crystal; space group; system; theory; remark; result
trigonal Mg3Cu3Be intermetallic; P3m1; -; ML-r2SCAN meta-GGA; -; plasma energy ħω_p 6.0 eV
orthorhombic GeSe (100) on matlockite-type PbBrF (001); -; -; ML-r2SCAN+rVV10 with HSE06 band edges; -; VBM of GeSe relative to PbBrF 2.7 eV
ErPt2 on Si(111), with segregated N; -; -; ML-r2SCAN with HSE06 band edges; "this method failed a lab check; 4f levels left out"; Schottky barrier to the conduction band 0.6 eV
4H-SiC/amorphous Y0.7Ta0.3O1.54N0.17 interface; -; -; ML-r2SCAN with hybrid band edges; "a learned potential made the glass; this method failed a lab check"; conduction band discontinuity (Y0.7Ta0.3O1.54N0.17 relative to 4H-SiC) 0.1 eV
tetragonal titanium aluminum germanide (Ti5AlGe2); I4/mcm; -; ML-r2SCAN meta-GGA; -; bulk elastic modulus 129 GPa
monoclinic calcium cadmium zinc sulfide (CaCd2ZnS4); Pc; -; ML-r2SCAN meta-GGA; -; static dielectric constant 8
orthorhombic Ba3SrZn4In8P4; Amm2; -; ML-r2SCAN meta-GGA; -; predicted E_gap 0.0 eV
orthorhombic magnesium calcium oxide (MgCa2O3); Cmc21; one calcium and one magnesium atom with their lattice sites swapped, charge: 0; ML-r2SCAN meta-GGA; -; formation energy of a close antisite pair 0.9 eV
eulytite-type Bi4Ge3O12 (100) on rhombohedral NaTmS2 (10-14); -; -; ML-r2SCAN+rVV10 with HSE06 band edges; 4f levels left out; VBM of Bi4Ge3O12 relative to NaTmS2 -1.4 eV
Os3Be on amorphous ZrO2; -; -; ML-r2SCAN meta-GGA; a learned potential made the glass; unrelaxed W_sep 2.9 J/m²
tetragonal lead scandium selenide (PbSc2Se4); I4/mmm; -; ML-HSE06 with spin-orbit coupling; -; predicted E_gap 0.8 eV
tetragonal Pt2AuAl intermetallic; P4/mmm; -; ML-r2SCAN meta-GGA; -; plasma energy ħω_p 4.5 eV
cubic Ni2SiS4; Fd-3m; S monovacancy; ML-r2SCAN with HSE06 band edges; further charges may be stable; (0/−) level relative to the valence band maximum 1.4 eV
Ge0.21875Si0.78125–Ge0.65625Si0.34375 heterointerface, pseudomorphic on GaAs(001); -; -; ML-HSE06 + spin-orbit coupling; this method failed a lab check; CBM of Si0.34375Ge0.65625 relative to Si0.78125Ge0.21875 0.4 eV
monolayer α-In2Se3 (tetrahedral In down) on RuO2(110); -; -; ML-r2SCAN+rVV10 with HSE06 band edges; this method failed a lab check; Schottky barrier to the conduction band 1.0 eV
hexagonal MgTe (10-10) on tetragonal CdGeAs2 (100); -; -; ML-r2SCAN+rVV10 with HSE06 band edges; -; VBM of MgTe relative to CdGeAs2 -0.9 eV
hexagonal YFePd4Al2 intermetallic; P-6m2; -; ML-r2SCAN meta-GGA; -; bulk elastic modulus 130 GPa
Ir5AlSi2; Immm; (010) surface; ML-DFT (PBEsol); -; electron work function 5.1 eV
Hf–Ba–O glass (27.5 at.% Hf, 8.7 at.% Ba and 63.8 at.% O); -; -; ML-r2SCAN+rVV10; a learned potential made the glass; Young's modulus 101 GPa
monoclinic C17H14N4OS; C2/c; -; ML-HSE06 hybrid DFT; -; predicted E_gap 3.5 eV
orthorhombic barium neodymium copper sulfide (BaNdCuS3); Pnma; (001)-oriented surface, from the bulk band edges; ML-r2SCAN meta-GGA; 4f levels left out; ionization energy 2.5 eV
tetragonal Mg2Ti2SiGeO10; P-4m2; -; ML-r2SCAN meta-GGA; -; bulk elastic modulus 169 GPa
orthorhombic ZnB4O7; Fddd; -; ML-r2SCAN+U; -; predicted E_gap 5.8 eV
cubic hafnium copper carbide (Hf3CuC); Pm-3m; -; ML-r2SCAN meta-GGA; -; heat of formation -0.5 eV atom⁻¹